MnFe3Sn4 (Pmm2) by ML-DFT (r2SCAN) → shear modulus G 44.1 GPa
Sr3IrGe2(001) surface (Pnma, #62) by ML-DFT (r2SCAN) → work function Φ 2.67 eV
Ba8ZnGe2 (C2/m, #12) by ML-DFT (r2SCAN) → compression modulus 14.9 GPa
RaTi2O5 (C2, #5) by ML-hybrid DFT (HSE06) (remark: without LO-TO splitting) → maximum zone-center phonon frequency (no LO-TO splitting) 848 cm⁻¹
non-crystalline aluminum silicon calcium oxide (Si/(Al+Si+Ca) = 0.3, Ca/(Al+Si+Ca) = 0.19) by ML-r2SCAN+rVV10 (remark: a learned potential made the glass) → formation energy relative to the pure elements -3.19 eV atom⁻¹
KAgCeF6 (P-3) by ML-DFT (r2SCAN) → electron effective mass m* 40 m₀
YPtSi (Cmce) by ML-DFT (r2SCAN) → shear modulus G 60 GPa
V6GeSb(110) surface (Pm-3, #200) by ML-DFT (r2SCAN) → specific surface energy 2.36 J m-2